# Output of a DFT surrogate

gallium in copper at 750 K; ML-r²SCAN; free energy of segregation to grain boundaries: -0.2 eV
indium in cobalt at 500 K; ML-r²SCAN; free energy of segregation to grain boundaries: -0.7 eV
ruthenium in nickel at 550 K; ML-r²SCAN; free energy of segregation to grain boundaries: -0.2 eV
yttrium in molybdenum at 600 K; ML-r²SCAN; free energy of segregation to grain boundaries: -1.4 eV
Na in Al at 450 K; ML-r²SCAN; free energy of segregation to grain boundaries: -0.8 eV
palladium in aluminum at 900 K; ML-r²SCAN; free energy of segregation to grain boundaries: -0.4 eV
arsenic in nickel at 450 K; ML-r²SCAN; free energy of segregation to grain boundaries: -0.7 eV
palladium in molybdenum at 550 K; ML-r²SCAN; free energy of segregation to grain boundaries: -1.2 eV
tin in silver at 900 K; ML-r²SCAN; free energy of segregation to grain boundaries: -0.1 eV
cadmium in copper at 900 K; ML-r²SCAN; free energy of segregation to grain boundaries: -0.5 eV
zirconium in aluminum at 400 K; ML-r²SCAN; free energy of segregation to grain boundaries: -0.5 eV
molybdenum in iridium at 400 K; ML-r²SCAN; free energy of segregation to grain boundaries: -0.2 eV
rhenium in titanium at 600 K; ML-r²SCAN; free energy of segregation to grain boundaries: -0.4 eV
germanium in tungsten at 650 K; ML-r²SCAN; free energy of segregation to grain boundaries: -1.5 eV
magnesium in copper at 600 K; ML-r²SCAN; free energy of segregation to grain boundaries: -0.5 eV
sulfur in palladium at 750 K; ML-r²SCAN; free energy of segregation to grain boundaries: -1.0 eV
gold in copper at 900 K; ML-r²SCAN; free energy of segregation to grain boundaries: -0.3 eV
technetium in silver at 700 K; ML-r²SCAN; free energy of segregation to grain boundaries: 0.0 eV
hydrogen in silver at 850 K; ML-r²SCAN; free energy of segregation to grain boundaries: 0.0 eV
Sb in W at 600 K; ML-r²SCAN; free energy of segregation to grain boundaries: -1.8 eV
zirconium in silver at 600 K; ML-r²SCAN; free energy of segregation to grain boundaries: -0.1 eV
niobium in nickel at 500 K; ML-r²SCAN; free energy of segregation to grain boundaries: -0.6 eV
zirconium in cobalt at 500 K; ML-r²SCAN; free energy of segregation to grain boundaries: -1.0 eV
barium in ruthenium at 500 K; ML-r²SCAN; free energy of segregation to grain boundaries: -1.9 eV